Estimates, from a fitted model

For each compound: ML-estimated band gap [eV]; ML-estimated point of fusion [kelvins]; ML-estimated Debye temperature Θ_D [K]
HfS1.73Te0.27, 1.1 1700 219
orthorhombic Pb0.93Ge0.07O (No. 62), 2.5 1000 175
LiGa0.54In0.46Te2, 1.8 940 186
Ca2Cu3H10, 2.6 800 460
ZnCd4Ga2Te8, 1.5 1100 176
Ta2CoO5, 2.4 2000 412
Ge0.5Sn0.5PbS2, 1.4 970 191
Ba0.25Cd0.75La2Ti3O10, 3.4 1800 463
FeCu2GeO4, 2.0 1200 354
Ba0.1Ca0.9Se, 3.8 2200 302
NaFe5P2O13, 2.4 1400 531
Ag2AlGaS3.8Se0.2, 3.0 1300 260
K2HgAs4S8, 2.1 700 184
Mg0.46Zn0.5S0.54Se0.5, 3.6 1600 294
CeSbTe2Br2, 1.2 1000 163
Bi4Ge0.4Si2.6O12, 4.3 1500 362
Ba5S6Sn, 2.7 1700 232
In0.98Ga1.02HgSe4, 1.7 1100 188
TiAlFeBi2O8, 2.3 1400 380
Cs2TlF5, 4.9 850 142
Cd2Ga2Se5, 2.1 1200 199
NbPO, 1.0 1800 516
Sr3TaPt2O9, 2.1 1900 334
AgScS2, 2.1 1500 264